Estimates, from a fitted model

compound | ML-estimated ΔH_f [eV/atom]
Ti2GeCo3: -0.54
CoSi2PdO6: -2.26
AgFe (space group Fm-3m): 0.25
AlSi (space group F-43m, No. 216): 0.02
WCl3: -0.96
ErIO (space group Pnma, No. 62): -2.99
Yb3Sb4S8Cl5: -1.28
DyO2: -3.36
Yb2Tm: -0.04
P0.17Ti0.03Au0.1S0.7 (space group Pm-3m): -0.28
NaH2ClO (space group Cmcm): -1.46
LiEuO2: -2.95
SnTe2: -0.21
Ni0.3182Rh0.5418Te: -0.37
Cs9Mg6ZnCl23: -2.28
SeF6: -1.62
Mg2V3 (space group Pnnm, No. 58): 0.09
Co2GdSi: -0.59
CI7Ni2: -0.06
MnMg2: 0.03
SrNiS2 (space group I41/amd, No. 141): -1.36
BaBi2: -0.76
RbC (space group I41/acd, No. 142): 0.00
Na2Ti3Te7: -0.88
BiRhO3: -1.12
KHoCl4: -2.51
As4Ce3: -1.38
CsTcO4: -1.78
Rb2LiErCl6: -2.45
Y0.56Zr0.44: -0.09
Sb2Cl7: -0.93
GaI12: -0.19